However they are worded, all statements below give machine-learned estimates of the named method's results, not calculations or measurements. Some random noise has been added.

Q: What is the ML-HSE06 pair dissociation energy (energy needed to split the neutral pair into isolated neutral defects) for a vacancy on the C sublattice next to the Cu_Si substitutional defect in SiC (P63mc)? A: 4.6 eV.
The binding energy (neutral pair relative to its separate neutral parts, positive if bound) obtained with ML-HSE06 for an extra Ti atom between lattice sites with an interstitial H atom as its nearest neighbour in SrTiO3 is about 0.78 eV.
The neutral-pair binding energy (positive when the pair is more stable than its separate neutral parts) that ML-HSE06 assigns to substitutional As on the F site and one Cl atom in place of a host F atom on neighbouring sites in fluorite CaF2 is 0.50 eV.
With ML-HSE06, the binding energy (energy released when two neutral defects form a neutral pair) for the nearest-neighbour configuration of the N-on-Se substitution and Mn occupying one W site in bulk 2H-WSe2 is 0.7 eV.
The entry for interstitial Cu immediately neighbouring one Nb atom in an interstitial position in zinc-blende AlAs (remark: all defects neutral) records the ML-HSE06 binding energy as 0.8 eV.
The ML-HSE06 prediction for the pair stabilization energy (energy saved by combining two neutral defects into a neutral complex) of an extra Zn atom between lattice sites with a single Li interstitial as its nearest neighbour in La2O3 (P-3m1) is 1.0 eV.
